amorphous SiO2/HfO2 interface modified by an oxide layer of 75 at.% Eu and 25 at.% Nb on a cation basis
functional: ML-r2SCAN
remark: a learned potential made the glass; this method failed a lab check; the HfO2 is largely crystalline
threshold voltage shift: -0.315 V

amorphous SiO2/HfO2 with an oxide layer of 50% P and 50% Y
functional: ML-r2SCAN
remark: a learned potential made the glass; this method failed a lab check; the HfO2 is largely crystalline
threshold voltage shift: -0.332 V

amorphous SiO2/HfO2 interface modified by an oxide layer of 75 at.% Bi and 25 at.% Dy on a cation basis
functional: ML-r2SCAN
remark: a learned potential made the glass; this method failed a lab check; the HfO2 is largely crystalline
threshold voltage shift: -0.648 V

amorphous SiO2/HfO2 with a mixed-oxide dipole layer (50% Rb, 50% Sr, 10.9×10¹⁴ cations/cm²)
functional: ML-r2SCAN
remark: a learned potential made the glass; this method failed a lab check; the HfO2 is largely crystalline
threshold voltage shift: -1.766 V

amorphous SiO2/HfO2 interface modified by an oxide layer of 75 at.% U and 25 at.% Eu on a cation basis
functional: ML-r2SCAN
remark: a learned potential made the glass; this method failed a lab check; the HfO2 is largely crystalline
threshold voltage shift: -0.221 V

amorphous SiO2/HfO2 interface modified by an oxide layer of 50 at.% Ge and 50 at.% Ga on a cation basis
functional: ML-r2SCAN
remark: a learned potential made the glass; this method failed a lab check; the HfO2 is largely crystalline
threshold voltage shift: 0.061 V

amorphous SiO2/HfO2 interface modified by an oxide layer of 75 at.% Dy and 25 at.% Ag on a cation basis
functional: ML-r2SCAN
remark: a learned potential made the glass; this method failed a lab check; the HfO2 is largely crystalline
threshold voltage shift: -0.685 V

amorphous SiO2/HfO2 interface modified by an oxide layer of 50 at.% Sm and 50 at.% Li on a cation basis
functional: ML-r2SCAN
remark: a learned potential made the glass; this method failed a lab check; the HfO2 is largely crystalline
threshold voltage shift: -0.716 V

amorphous SiO2/HfO2 interface modified by an oxide layer of 50 at.% Ce and 50 at.% Te on a cation basis
functional: ML-r2SCAN
remark: a learned potential made the glass; this method failed a lab check; the HfO2 is largely crystalline
threshold voltage shift: -0.630 V

amorphous SiO2/HfO2 interface modified by an oxide layer of 50 at.% Eu and 50 at.% Ca on a cation basis
functional: ML-r2SCAN
remark: a learned potential made the glass; this method failed a lab check; the HfO2 is largely crystalline
threshold voltage shift: -0.676 V

amorphous SiO2/HfO2 interface modified by an oxide layer of 75 at.% Rb and 25 at.% Al on a cation basis
functional: ML-r2SCAN
remark: a learned potential made the glass; this method failed a lab check; the HfO2 is largely crystalline
threshold voltage shift: -1.631 V

amorphous SiO2/HfO2 with a mixed-oxide dipole layer (50% La, 50% U, 3.6×10¹⁴ cations/cm²)
functional: ML-r2SCAN
remark: a learned potential made the glass; this method failed a lab check; the HfO2 is largely crystalline
threshold voltage shift: -0.327 V